crystal & theory & work of separation without relaxation [J/m²] \\
\hline
TiN (110)/ML GaS junction & ML-r2SCAN+rVV10 & 1.87 \\